{"compound": "LaSb3O9", "space_group": "P21/m", "system": "(10-1) facet", "method": "ML-r²SCAN", "ionization energy [eV]": 6.71}
{"compound": "Zn4Pt3O10", "space_group": "P21/c", "method": "ML-r²SCAN", "modulus of rigidity (G) [GPa]": 65}
{"compound": "Pa-3 RuTe2(100) on Fd-3m Ge(110), fit 2", "method": "ML-r²SCAN+rVV10 with HSE06 band edges", "valence-band offset (RuTe2 minus Ge) [eV]": -1.23}
{"compound": "CuAs2O6", "space_group": "P21/c", "system": "(100) facet", "method": "ML-r²SCAN", "specific surface energy [J/m²]": 0.59}
{"compound": "Y(OH)S", "space_group": "P21/m", "method": "ML-GW (G0W0 from r²SCAN)", "estimated band gap Eg [eV]": 4.65}
{"compound": "junction between InAs0.5625P0.3125Sb0.125 and Zn0.625Mg0.375Se0.1875Te0.8125, coherently strained to (001)-oriented GaSb", "method": "ML-HSE06+SOC", "remark": "this method failed a lab check", "valence-band offset (InAs0.5625P0.3125Sb0.125 minus Zn0.625Mg0.375Se0.1875Te0.8125) [eV]": 0.47}
{"compound": "Tl2Pb(BO3)2", "space_group": "R-3m", "method": "ML-r²SCAN+rVV10", "electron band mass [mₑ]": 0.67}
{"compound": "zirconium nitride Zr11N13", "space_group": "Fmmm", "system": "(101) facet", "method": "ML-r²SCAN", "work function [eV]": 2.70}
{"compound": "amorphous Zr34.6Mg4.3O36.7N24.5", "method": "ML-r²SCAN", "remark": "a learned potential made the glass", "static relative permittivity": 27.4}
{"compound": "Mg11Cd6SnTe6S12", "space_group": "P1", "method": "ML-HSEsol", "estimated band gap Eg [eV]": 1.92}
{"compound": "indium aluminum antimonide InAl3Sb4", "space_group": "P-43m", "system": "vacant aluminum site (Va(Al))", "method": "ML-r²SCAN+rVV10 with HSE06 band edges", "remark": "further charges may be stable", "(0/1+) level relative to the valence band maximum [eV]": 0.30}
{"compound": "ScRh6SiP3", "space_group": "F-43m", "method": "ML-r²SCAN", "bulk resistivity at room temperature [micro-ohm cm]": 76}
{"compound": "Er(ClO4)3·H2O", "space_group": "P-1", "method": "ML-r²SCAN", "formation energy per atom [eV atom⁻¹]": -0.68}
{"compound": "Cu2ScIn intermetallic", "space_group": "Fm-3m", "method": "ML-r²SCAN", "bulk resistivity at room temperature [micro-ohm cm]": 13.8}
{"compound": "P21/m HfS3(001) on I4/mcm BaTe2(101)", "method": "ML-r²SCAN+rVV10", "remark": "this method failed a lab check", "work per unit area to separate the interface into two free surfaces [J/m²]": 0.33}
{"compound": "sodium scandium telluride NaScTe2", "space_group": "P63/mmc", "method": "ML-r²SCAN+rVV10", "modulus of rigidity (G) [GPa]": 23.1}